La₂AlSbO₇ (space group C2/m) (calculated at 300 K) was studied in ML-DFT-r2SCAN, where its ω at 90% κph accumulation equals 243 cm^-1. CaRh₂Si₂ (space group I4/mmm) was studied in ML-DFT-r2SCAN, where its interband contribution to ε2 at 1.5 eV equals 19.1. Ba2SeF2 (space group Fddd) was studied in ML-r2SCAN+rVV10 shifted to the HSE06 gap, where its birefringence value (Δn) at λ = 589 nm equals 0.063. Within ML-r2SCAN+rVV10, Ca₈La₈Al₅Sb₅Te₂ (space group P4̄m2) is found to have an interband contribution to ε2 at 1 eV of 15.3.